{"formula": "mullite-type Mn2PrO5", "xc": "ML-r2SCAN+U", "electron band mass [m_e]": 6}
{"formula": "MoP(10-11) on top of Cu3TaS4(110)", "xc": "ML-r2SCAN+rVV10 with HSE06 band edges", "remark": "this method failed a lab check", "φBn [eV]": 1.4}
{"formula": "Rh3Cr4", "sg": "Pmmm", "xc": "ML-r2SCAN", "shear modulus [GPa]": 93}
{"formula": "NaCl(110) deposited on K2PtCl6(110)", "xc": "ML-r2SCAN+rVV10", "remark": "this method failed a lab check", "work of separation [J/m^2]": 0.3}
{"formula": "amorphous SiO2/HfO2 with an oxide layer of 50% Ba and 50% Cs", "xc": "ML-r2SCAN", "remark": "a learned potential made the glass; this method failed a lab check; the HfO2 is largely crystalline", "change in threshold voltage [V]": -1.84}
{"formula": "ZnPt2Ca5", "sg": "Pm", "xc": "ML-r2SCAN", "compression modulus [GPa]": 39}
{"formula": "YSc2Si2", "sg": "P4/mmm", "xc": "ML-r2SCAN", "ΔHf [eV atom⁻¹]": -0.8}
{"formula": "LaPd2Pb", "sg": "Pmma", "xc": "ML-r2SCAN", "Drude plasma frequency [eV]": 3.8}
{"formula": "Pd6YSb", "sg": "P4/mmm", "xc": "ML-r2SCAN", "predicted band gap [eV]": 0.0}
{"formula": "Sn3Ca4O10(001) surface", "sg": "I4/mmm", "xc": "ML-r2SCAN", "surface energy [J/m^2]": 1.0}
{"formula": "bilayer CuSe2Cl", "xc": "ML-r2SCAN+rVV10", "remark": "this method failed a lab check", "work of separation [J/m^2]": 0.28}
{"formula": "Pt with S in solid solution (400 K)", "xc": "ML-r2SCAN", "Gibbs energy of GB segregation [eV]": -1.3}
{"formula": "thulium tantalate (TmTaO4)", "sg": "C2/c", "case": "Ta antisite on the Tm site, in the growth environment that most promotes this defect", "xc": "ML-r2SCAN with HSE06 band edges", "remark": "further charges may be stable", "defect formation energy at mid-gap [eV]": -1.3}
{"formula": "a-CoHfNbGe (atomic ratio Co:Hf:Nb:Ge = 55:28:11:6)", "xc": "ML-r2SCAN", "remark": "a learned potential made the glass", "formation energy per atom [eV atom⁻¹]": -0.1}
{"formula": "Re", "sg": "Im-3m", "case": "dilute Cu solute", "xc": "ML-r2SCAN", "E_sol relative to the pure solute element [eV]": 0.7}
{"formula": "SnAu2Mg3(110) surface", "sg": "P4/mmm", "xc": "ML-r2SCAN", "H2O adsorption energy (r2SCAN) [eV]": -0.7}